According to ML-HSE06, Re₂Rb₃OCl₁₀ in I4/mmm has an estimated VBM–CBM gap of 1.1 eV.

At the ML-r²SCAN level, Ag3In8Ga in I4/mmm shows an estimated VBM–CBM gap of 0.0 eV.

According to ML-r²SCAN, BaSrY4Mg2O10 in Pmc21 has an effective hole mass of 2.7 m₀.

At the ML-r²SCAN level, SnNbZr(110) in P4/nmm shows a work function φ of 4.0 eV.

According to ML-r2SCAN+rVV10 with HSE06 band edges, Cmcm YGe(001) on F-43m InSb(110) (remark: this method failed a lab check) has a Schottky barrier Φn of -0.2 eV.

At the ML-r2SCAN+rVV10 level, amorphous Sb₀.₄₄Se₀.₅₆ (remark: a learned potential made the glass) shows a ΔEf of -0.2 eV/atom.

At the ML-r2SCAN+rVV10, quasi-harmonic to first order level, BSb in Pbcn shows a direction-averaged linear expansion coefficient αL(300 K) computed with the r2SCAN functional of 5 ×10⁻⁶ K⁻¹.

At the ML-r2SCAN with hybrid band edges level, the interface between a-Hf₀.₇Pr₀.₃O₁.₅₉N₀.₁₈ and GaN (remark: a learned potential made the glass; this method failed a lab check; 4f levels left out) shows a CBO (insulator relative to the semiconductor) of 1.6 eV.

According to ML-r2SCAN+rVV10 with HSE06 band edges, Pm-3m LaAlO3(110) on Fm-3m SnTe(100), fit 2 has a valence band lineup (film measured from the substrate) of -3.7 eV.

At the ML-r2SCAN+rVV10 level, amorphous Si62La23B15 oxide (remark: a learned potential made the glass) shows a Young's modulus E of 61 GPa.

At the ML-r2SCAN+rVV10 with HSE06 band edges level, P3̄m1 MgCl₂(0001) on Pm3̄m BaSnO₃(110) shows a valence band lineup (film measured from the substrate) of -1.3 eV.

At the ML-r2SCAN+rVV10 with HSE06 band edges level, Pnma SrGd₂O₄(100) on 4H SiC(0001)A (remark: 4f levels left out) shows a valence band lineup (film measured from the substrate) of -2.3 eV.